Machine-learning estimates, not calculations

According to surrogate DFT-HSE06, the Hf-Se pair ($\mathrm{Hf_{In}}$–$\mathrm{Se_{P}}$) in zinc-blende indium(III) phosphide has a pairing energy (Fermi level at the conduction band minimum, energy cost of separating the pair) of -0.42 eV.
According to ML-DFT-HSE06, the Cr-Na pair ($\mathrm{Cr_{i}}$–$\mathrm{Na_{i}}$) in α-quartz silicon dioxide in P3$_2$21, no. 154 has a pairing energy ($\mathrm{Cr_{i}}$′ + $\mathrm{Na_{i}}^{•}$ ⇌ ($\mathrm{Cr_{i}}$-$\mathrm{Na_{i}}$)$^{×}$, energy cost of separating the pair) of 1.9 eV.
At the estimated DFT-HSE06 level, I on O's site next to interstitial Co in monoclinic HfO2 in P21/c shows a pairing energy ($\mathrm{I_{O}}^{•}$ + $\mathrm{Co_{i}}^{••}$ ⇌ ($\mathrm{I_{O}}$-$\mathrm{Co_{i}}$)$^{•••}$, energy cost of separating the pair) of -0.23 eV.
At the ML-estimated DFT-HSE06 level, Ge on the Ga site next to a vanadium interstitial in wurtzite gallium(III) nitride in P6$_3$mc, no. 186 (remark: shallow levels aren't counted) shows a transition level ε(+/0) measured down from the CBM of 0.12 eV.
According to ML-predicted DFT-HSE06, the Ge-Ni pair ($\mathrm{Ge_{C}}$–$\mathrm{Ni_{i}}$) in diamond (carbon) (remark: shallow levels aren't counted) has a transition level ε(0/-) measured from the VBM of 4.25 eV.
At the surrogate DFT-r2SCAN level, interstitial Ta diffusion in zinc-blende gallium(III) arsenide (3+ charge state) shows a migration barrier of 1.65 eV.
According to ML-predicted DFT-HSE06, the Y-Fe pair ($\mathrm{Y_{Al}}$–$\mathrm{Fe_{i}}$) in wurtzite aluminum nitride in P6$_3$mc, no. 186 has a pairing energy ($\mathrm{Y_{Al}}^{×}$ + $\mathrm{Fe_{i}}^{•••}$ ⇌ ($\mathrm{Y_{Al}}$-$\mathrm{Fe_{i}}$)$^{•••}$, energy cost of separating the pair) of 0.35 eV.
According to surrogate DFT-HSE06, In on Zr's site next to Mg on Zr's site in monoclinic ZrO2 in P21/c has a pairing energy ($\mathrm{In_{Zr}}^{×}$ + $\mathrm{Mg_{Zr}}^{•}$ ⇌ ($\mathrm{In_{Zr}}$-$\mathrm{Mg_{Zr}}$)$^{•}$, energy cost of separating the pair) of 0.79 eV.
At the ML-DFT-HSE06 level, the Nb-Y pair ($\mathrm{Nb_{Hf}}$–$\mathrm{Y_{Si}}$) in hafnon (hafnium orthosilicate) shows a pairing energy (neutral pair from neutral constituents, energy cost of separating the pair) of 3.5 eV.
At the ML-predicted DFT-HSE06 level, Sn on In's site next to interstitial Mn in bixbyite In2O3 in Ia-3 shows a pairing energy ($\mathrm{Sn_{In}}^{•}$ + $\mathrm{Mn_{i}}^{•}$ ⇌ ($\mathrm{Sn_{In}}$-$\mathrm{Mn_{i}}$)$^{••}$, energy cost of separating the pair) of -0.31 eV.
At the ML-predicted DFT-r2SCAN level, interstitial B diffusion in cuprite copper(I) oxide (1+ charge state) shows a migration barrier of 0.97 eV.
According to ML-estimated DFT-HSE06, Cl on the C site next to a vanadium interstitial in 4H-silicon carbide (remark: shallow levels aren't counted) has a transition level ε(3+/2+) measured from the VBM of 0.96 eV.
At the ML-DFT-r2SCAN level, interstitial Bi diffusion in diamond-cubic germanium (1+ charge state) shows a migration barrier of 1.16 eV.
According to ML-estimated DFT-r2SCAN, vacancy-mediated Ag diffusion on the La sublattice in hexagonal lanthana (5- charge state) has a migration barrier of 1.48 eV.
At the ML-predicted DFT-HSE06 level, Mo on Ga's site next to interstitial Ga in β-Ga2O3 in C2/m (remark: shallow levels aren't counted) shows a transition level ε(5+/4+) measured from the VBM of 1.17 eV.
According to estimated DFT-HSE06, the F-Hf pair ($\mathrm{F_{O}}$–$\mathrm{Hf_{Ce}}$) in ceria (cerium dioxide) has a pairing energy (Fermi level in the middle of the gap, energy cost of separating the pair) of 0.19 eV.